Output of a DFT surrogate for materials that may not exist.

Calculations on Si on the Ga site in GaAl4N5 (#156) with ML-HSE06 (remark: further charges may be stable) yield a transition level below conduction band (+1/0) of 0.01 eV.
Calculations on interstitial H in ZnGeO3 (R3c) with ML-DD-RSH-CAM (remark: further charges may be stable) yield a transition level below conduction band (+1/0) of 0.31 eV.
Calculations on Al on the In site in K3In2As3 (#11) with ML-r²SCAN+rVV10 with HSE06 band edges (remark: further charges may be stable) yield a transition level below conduction band (+1/0) of 1.21 eV.
Calculations on F vacancy in EuMgF4 (P4/nmm) with ML-DD-RSH-CAM (remark: further charges may be stable) yield a transition level below conduction band (+1/0) of 2.08 eV.
Calculations on W on Mo's site in LiInMo3O8 (P3m1) with ML-r²SCAN with HSE06 band edges (remark: further charges may be stable) yield a transition level below conduction band (+1/0) of 1.81 eV.
Calculations on Zn on the Zr site in HfZr3O8 (#121) with ML-r²SCAN with HSE06 band edges (remark: further charges may be stable) yield a transition level below conduction band (+1/0) of 4.55 eV.
Calculations on a missing Br atom in Nb2TeSeI3Br3 (#143) with ML-r²SCAN+rVV10 with HSE06 band edges (remark: further charges may be stable) yield a transition level below conduction band (+1/0) of 0.76 eV.
With ML-r²SCAN with HSE06 band edges, we obtain for N on Si's site in Ca2Si (Pnma) (remark: further charges may be stable) a transition level below conduction band (+1/0) of 0.23 eV.
Calculations on Be on the B site in ScBO3 (#167) with ML-DD-RSH-CAM (remark: further charges may be stable) yield a transition level below conduction band (+1/0) of 5.95 eV.
With ML-r²SCAN with HSE06 band edges, we obtain for O on the F site in Tl3HfF7 (#8) (remark: further charges may be stable) a transition level below conduction band (+1/0) of 3.53 eV.
Calculations on Cr on the Ga site in AgGa2AsSe2 (#119) with ML-HSE06 (remark: further charges may be stable) yield a transition level below conduction band (+1/0) of 0.90 eV.
Calculations on interstitial Fe in GaFe7N8 (#8) with ML-HSE06 (remark: further charges may be stable) yield a transition level below conduction band (+1/0) of 0.26 eV.
Calculations on In on the Zn site in CaZnO2 (#8) with ML-r²SCAN with HSE06 band edges (remark: further charges may be stable) yield a transition level below conduction band (+1/0) of 0.13 eV.
With ML-r²SCAN with HSE06 band edges, we obtain for C on the As site in Li4SrAs2 (#166) (remark: further charges may be stable) a transition level below conduction band (+1/0) of 1.38 eV.
With ML-r²SCAN+rVV10 with HSE06 band edges, we obtain for Ag on the Se site in Bi2Te2Se (#166) (remark: further charges may be stable) a transition level below conduction band (+1/0) of 0.34 eV.
With ML-HSE06, we obtain for a missing O atom in Sm2(CO3)3 (#199) (remark: further charges may be stable; 4f levels left out) a transition level below conduction band (+1/0) of 4.23 eV.
With ML-HSE06, we obtain for H on O's site in BaY2Si2O7F2 (P-1) (remark: further charges may be stable) a transition level below conduction band (+1/0) of 2.27 eV.
With ML-HSE06, we obtain for Br on the Se site in RbYGeSe3 (#11) (remark: further charges may be stable) a transition level below conduction band (+1/0) of 0.11 eV.
Calculations on Si on the Al site in Al17O21N3 (#1) with ML-r²SCAN with HSE06 band edges (remark: further charges may be stable) yield a transition level below conduction band (+1/0) of 0.49 eV.
Calculations on Mn on the Rh site in ZnRh2Se4 (#227) with ML-r²SCAN with HSE06 band edges (remark: further charges may be stable) yield a transition level below conduction band (+1/0) of 0.90 eV.
Calculations on Sn on the O site in Ac2MoO6 (#142) with ML-HSE06 (remark: further charges may be stable) yield a transition level below conduction band (+1/0) of 1.08 eV.
Calculations on interstitial La in LaOF (R-3m) with ML-DD-RSH-CAM (remark: further charges may be stable) yield a transition level below conduction band (+1/0) of 1.51 eV.
Calculations on interstitial O in Mg4CdO5 (I-4m2) with ML-HSE06 (remark: further charges may be stable) yield a transition level below conduction band (+1/0) of 3.12 eV.
Calculations on S on the P site in HgP2 (#96) with ML-HSE06 (remark: further charges may be stable) yield a transition level below conduction band (+1/0) of 0.36 eV.